# Output of a DFT surrogate for real and hypothetical materials

[ML-DFT-r2SCAN] hexagonal MoIr₅ (space group P6₃22): Pugh ratio (K/G) = 1.75
[ML-r2SCAN+rVV10] trigonal C₆H₁₂N₂O₂ (space group P3): Pugh ratio (K/G) = 1.98